Estimated by a model fitted to DFT

bixbyite In2O3, Ca_In-V_In pair / estimated HSE06 / fixed-charge binding energy for Ca_In(0) + v_In(+2) → Ca_In–v_In(+2): 1.39 eV